ML-r²SCAN+rVV10 gives ClCsI2Sn (P4/mmm) a hole effective mass in the ab plane of 0.107 m_e.